A fitted model's guesses.

1. Ra$_4$CuAsS$_3$ (No. 194), (11-23)-oriented surface: ML-RPBE E$_{ads}$(O) from RPBE -0.2 eV
2. YFeC (P42/mmc), (101) surface: an ML model of the study of adsorption in HSE06 (starting from r²SCAN+rVV10's structures) HSE06 adsorption energy of CO -2.3 eV
3. Sr-Pd-Cu compound SrPd$_2$Cu$_3$ (No. 191), (10-10)-oriented surface: ML-RPBE E$_{ads}$(H) from RPBE -0.4 eV
4. SrHf8BeN10 (P-1), (10-1) surface: ML-RPBE E$_{ads}$(H) from RPBE -0.5 eV
5. PdAsS (P213), (201) surface: ML-RPBE OH adsorption energy (RPBE) 0.3 eV
6. NpAl$_2$Si (neptunium aluminum silicide) (No. 123), (001)-oriented surface: ML-RPBE E$_{ads}$(H) from RPBE 0.0 eV
7. Ru6Pt2Ga8IBr2 (P-1), (001) surface: an ML model of the study of adsorption in HSE06+D4 (starting from r²SCAN's structures) E$_{ads}$ of CO (HSE06+D4) -0.5 eV
8. FeCo2NiAs2 (Pmn21), (011) surface: ML-r²SCAN r2SCAN-calculated hydrogen adsorption energy ΔE_H -0.7 eV